Estimates, from a fitted model

# ML-estimated bandgap [eV]; ML-estimated static dielectric constant; ML-estimated high-frequency relative permittivity; ML-estimated volume per atom [Å³]
BaTaN0.2P0.8O2 (space group Pm-3m): 1.16 56 8.1 16.51
LiSiAl6: 1.13 21.3 14.0 17.53
ZnBa2AsSb: 0.81 18.4 9.6 33.4
GaAlS2: 2.57 10.4 6.2 21.4
BiOBr0.84I0.16: 2.15 42.3 6.6 21.5
PbZr0.72Ti0.28O3: 3.69 139 5.6 13.94
Cu3NO0.099Au0.297: 1.33 12.2 10.3 13.30
BaH4C4SO4: 3.69 5.8 3.06 11.71
W6CuO13: 0.79 17.9 8.1 11.08
AlTl9Te12Sb3In: 0.71 49.3 14.8 33.1
Ni3Co4CrGe6O16: 2.65 9.5 4.14 11.47
Mg2S5B2: 3.82 7.9 4.66 18.16
PtNa2Cl6 (space group Fm-3m): 2.01 6.0 3.21 23.7
Br4GeK2: 3.28 10.1 3.49 33.8
CuSb0.26Bi0.74S2: 1.03 28.6 12.2 21.5
As1.4P0.6O3: 4.47 8.1 3.25 15.27